Rough figures, taken from calculations and perturbed at random.

The approximate HSE06 hybrid DFT prediction for the double acceptor level (-2/-1) below E_c of carbon substituting for oxygen in corundum (Al2O3) is about 3.0 eV.
The transition level (0/+2) below E_c obtained with approximate HSE06 hybrid DFT for interstitial hydrogen complexed with nitrogen substituting for oxygen in rhombohedral AlLaO3 (remark: the host may rearrange around N_O–H_i(+2)) is about 4.58 eV.
Density functional theory with approximate HSE06 hybrid DFT puts the double donor level (+1/+2) below E_c for a nitrogen vacancy defect complexed with germanium substituting for gallium in wurtzite GaN (P63mc, No. 186) at about 0.86 eV.
Within approximate HSE06 hybrid DFT, the transition level (-3/-1) below E_c for Lu on Hf's site next to Sr on Hf's site in monoclinic HfO2 (P21/c) (remark: the host may rearrange around Lu_Hf–Sr_Hf(-1)) comes to 4.0 eV.
According to approximate HSE06 hybrid DFT, the transition level (+1/+3) below E_c for W on In's site next to interstitial O in bixbyite In2O3 (Ia-3) equals 1.7 eV.
